Al$_{2}$Ti$_{2}$CaO$_{8}$ exhibits an ML-estimated melting temperature of 1609 K.

Worth remembering: Ba$_{0.85}$Ir$_{1.2}$Co$_{2.8}$As$_{12}$ has an ML-estimated Debye temperature of 369 kelvins.